Estimated by a model fitted to DFT

[surrogate HSE06] Hf0.5Zr0.5O2 in hafnia's polar orthorhombic form, with Hf and Zr in alternate (001) planes, Na on Zr's site next to Ti on Hf's site: pair binding energy for a Fermi level at the conduction band's bottom = -0.8 eV
[ML-HSE06] germanium, B_Ge-Cr_i complex: Fermi-level-dependent binding energy at mid-gap = 0.44 eV
[ML-HSE06] cubic diamond (C), substitutional Zn on the C site in the first coordination shell of the Al_C substitutional defect: binding energy (positive if they attract) (Al_C(0) + Zn_C(0) → Al_C–Zn_C(0)) = 3.99 eV
[estimated HSE06] polar orthorhombic HfO2 [Pca21], nearest-neighbor pair of a Mn atom at an interstitial site and substitutional Sc on the Hf sublattice: pair binding energy (Sc_Hf(-1) + Mn_i(+5) → Sc_Hf–Mn_i(+4)) = 1.5 eV